Surrogate-model predictions

ML-estimated r²SCAN+rVV10 predicts that a film of RbDyO2 (10-14) on ZnCN2 (110) has a work of separation of 0.8 J/m².
ML-estimated r²SCAN+rVV10 predicts that a film of HgIn (01-12) on TiAl3 (101) has a work of separation of 2.1 J/m².
ML-estimated r²SCAN+rVV10 predicts that a film of Pb2OClF (010) on rhombohedral CuAlO2 (01-12) has a work of separation of 0.6 J/m².
ML-estimated r²SCAN+rVV10 gives Ga (010) on top of Li-terminated LiAlO2 (101) (remark: this method failed a lab check: a work of adhesion's change between two substrates) a work of separation of 0.6 J/m².
ML-estimated r²SCAN+rVV10 gives a film of Ru (10-10) on Co2Al9 (101) a work of separation of 4.4 J/m².
ML-estimated r²SCAN+rVV10 predicts that TiAl(101) on Mo2C(111) (ζ-Fe2N structure) (remark: this method has passed no lab check, and failed one on pairs that react) has a work of separation of 3.8 J/m².
ML-estimated r²SCAN+rVV10 gives a film of W2C (101) on PtTe2 (0001) a work of separation of 2.2 J/m².
ML-estimated r²SCAN+rVV10 predicts that Mo (110) on top of MoC (10−11) (remark: this method has passed no lab check, and failed one on pairs that react) has a work of separation of 4.5 J/m².